| Formula | Symmetry | System | Method | Remark | Result |
|---|---|---|---|---|---|
| Tl3Cu3Mo2S8 | C2 | - | ML-r2SCAN meta-GGA | - | conduction-band effective mass 2.40 m₀ |
| LiSbF6 | R-3 | S on F's site, in the growth that favours it most | ML-r2SCAN with HSE06 band edges | further charges may be stable | defect formation energy with E_F halfway between the VBM and CBM 2.35 eV |
| PdZnAuGa | I4mm | - | ML-r2SCAN meta-GGA | - | plasma energy ħω_p 7.75 eV |
| CaScAgTe3 | P2_1/m | calcium vacancy (VCa), in the growth environment that most promotes this defect | ML-r2SCAN+rVV10 with HSE06 band edges | further charges may be stable | defect formation energy with E_F halfway between the VBM and CBM 0.20 eV |
| aluminum bismuth tellurium oxide glass (Bi/(Al+Bi+Te) = 0.31, Te/(Al+Bi+Te) = 0.08) | - | - | ML-r2SCAN+rVV10 | a learned potential made the glass | mass density 5.56 g/cc |
| K2LiIn4GaSe13 | P-1 | - | ML-r2SCAN+rVV10 | - | conduction-band effective mass 0.71 m₀ |
| Mg2ScRh2 | Immm | - | ML-r2SCAN meta-GGA | - | predicted energy band gap 0.00 eV |
| RaNiGe | C2/m | - | ML-HSE06 hybrid DFT | - | predicted energy band gap 0.00 eV |
| Mg2Al2Se5 | C2 | - | ML-r2SCAN+rVV10 | - | conduction-band effective mass 0.261 m₀ |
| NdGaS3 | Pnma | (121) surface | ML-r2SCAN meta-GGA | 4f levels left out | IP 6.08 eV |
| AlGaSb2 (001)/NiAs interface | - | - | ML-r2SCAN meta-GGA | - | interfacial energy per unit area (γ_int) 0.64 J/m² |
| Sc2Be2N | R-3m | - | ML-DFT (PBEsol) | - | ρ(300 K) 24.4 μΩ cm |
| Ni2CuBa4 | R-3m | - | ML-r2SCAN meta-GGA | - | predicted energy band gap 0.00 eV |
| LaMgON glass (34.5 at.% La, 13.4 at.% Mg, 26.1 at.% O and 26.1 at.% N) | - | - | ML-r2SCAN+rVV10 | a learned potential made the glass | formation energy -2.25 eV/atom |
| KNa2GeIO8 | P1 | - | ML-r2SCANh | - | total (electronic + ionic) dielectric constant 7.1 |
| Mg (0001) [P6_3/mmc] covered by CdSe (10-10) [P6_3mc] | - | - | ML-r2SCAN+rVV10 | this method failed a lab check | work per unit area to separate the interface into two free surfaces 0.87 J/m² |